Estimated by a model fitted to DFT

surrogate r2SCAN+rVV10 run on Fm-3m InTe(111) on P21/m PbTi3O7(001) (remark: this method failed a lab check: work of separation) finished: work of separation = 0.6 J/m²